Machine-learning estimates, not calculations

wurtzite ZnO [P63mc], vacancy-mediated Ge diffusion on the Zn sublattice, q=-2 by ML-r²SCAN -> migration barrier 1.27 eV
monoclinic ZrO2 [P21/c], defect pair of In on the Zr site and Ta on the Zr site by ML-estimated HSE06 -> pairing energy for In_Zr^{+} + Ta_Zr^{+} → (In_Zr-Ta_Zr)^{2+} (isolated defects minus complex) -0.05 eV
HfZrO4 [Pc], Na on Hf's site next to interstitial Mn, an ordered alloy by estimated HSE06 -> pairing energy for neutral defects (isolated defects minus complex) 7.08 eV
monoclinic HfO2 [P21/c], vacancy-mediated Lu diffusion on the Hf sublattice, q=-5 by surrogate r²SCAN -> migration barrier 2.88 eV
diamond-cubic Ge [Fd-3m], defect pair of Zn at a substitutional site and interstitial vanadium by surrogate HSE06 (remark: shallow levels aren't counted) -> (0/+) CTL above the VBM 0.08 eV
c-In2O3, defect pair of Sr on the In site and interstitial Co by ML-HSE06 -> pairing energy for Sr_In^{-} + Co_i^{3+} → (Sr_In-Co_i)^{2+} (isolated defects minus complex) 1.54 eV
C [Fd-3m], defect pair of Au at a substitutional site and a native C interstitial by ML-HSE06 (remark: shallow levels aren't counted) -> (0/+) CTL above the VBM 1.78 eV
diamond cubic Si, defect pair of interstitial C and interstitial vanadium by surrogate HSE06 -> pairing energy for C_i^{0} + vanadium_i^{+} → (C_i-vanadium_i)^{+} (isolated defects minus complex) 2.08 eV